Properties predicted by machine learning for possibly hypothetical materials.

At the ML-DFT-r2SCAN level, the (111) surface of Ta2Ge3 (space group Cmce) shows an adsorption energy E$_{ads}$ of Cl at the r2SCAN level of -1.74 eV.

According to ML-r2SCAN+rVV10, amorphous Si70P24Ti6 oxynitride with 51% N (remark: a learned potential made the glass) has an energy of formation ΔE$_f$ of -1.83 eV atom⁻¹.

At the ML-DFT-HSE06 level, PrCa$_2$OsO$_6$ (space group R3) shows a formation energy from the elements of -2.48 eV atom⁻¹.

At the ML-DFT-HSE06 level, Pb$_3$Ta$_4$O$_{13}$ (space group R3m) shows an estimated band gap of 3.93 eV.